Surrogate-model predictions

* Immm Rb2PtS2(011) on P-3m1 HfS2(0001): ML-estimated r2SCAN+rVV10 work of separation per unit area 0.4 J/m^2
* Sr (101̄0) covered by Ni (111): ML-estimated r2SCAN+rVV10 work of separation per unit area 2.4 J/m^2
* Nb (110) covered by ZrPtGe (100): ML-estimated r2SCAN+rVV10 work of separation per unit area 3.7 J/m^2
* Na(110) on MgAl2O4(001) (spinel structure): ML-estimated r2SCAN+rVV10 (remark: this method failed a lab check: a work of adhesion's change between two substrates) interface separation energy 0.4 J/m^2
* P63/mmc Sm(0001) on Pnma NiSi(111): ML-estimated r2SCAN+rVV10 work of separation per unit area 3.4 J/m^2
* β-Co (111) covered by RhSi (111): ML-estimated r2SCAN+rVV10 work of separation per unit area 3.7 J/m^2
* molybdenum disilicide-structured MoSi₂ (110)–Be (0001) interface: ML-estimated r2SCAN+rVV10 (remark: this method has passed no lab check, and failed one on pairs that react) interface separation energy 2.8 J/m^2
* KCuO₂ (110) covered by BaCO₃ (001): ML-estimated r2SCAN+rVV10 work of separation per unit area 0.9 J/m^2
* NdHg (111) covered by ZrMo₂ (111): ML-estimated r2SCAN+rVV10 work of separation per unit area 3.8 J/m^2
* PbF₂ (111) covered by WC (101̄0): ML-estimated r2SCAN+rVV10 (remark: this method failed a lab check: work of separation) work of separation per unit area 0.7 J/m^2
* TiB₂ (101̄1) covered by Nb₂C (100): ML-estimated r2SCAN+rVV10 work of separation per unit area 3.4 J/m^2
* ThNiSn (110) covered by SrRuO₃ (100): ML-estimated r2SCAN+rVV10 (remark: this method failed a lab check: work of separation) work of separation per unit area 2.8 J/m^2
* In₄Se₃ (100) covered by SrTl (100): ML-estimated r2SCAN+rVV10 (remark: this method failed a lab check: work of separation) work of separation per unit area 1.9 J/m^2
* BP (100) covered by Al (100): ML-estimated r2SCAN+rVV10 (remark: this method failed a lab check: work of separation) work of separation per unit area 2.5 J/m^2
* Pm-3m FeCo(110) on R3m NiS(02-21): ML-estimated r2SCAN+rVV10 work of separation per unit area 2.8 J/m^2
* TiRu (100) covered by Rh (100): ML-estimated r2SCAN+rVV10 work of separation per unit area 6 J/m^2